Estimated by a model fitted to DFT

Within ML-r²SCAN+rVV10, MoP(0001) [P-6m2] with a Ru(10-11) [P6$_{3}$/mmc] overlayer is found to have a work of separation of 5.9 J/m².

Within ML-r²SCAN+rVV10, ZnSiO$_{3}$(110) [C2/c] with a HfO$_{2}$(101) [P4$_{2}$/nmc] overlayer is found to have a work of separation of 1.5 J/m².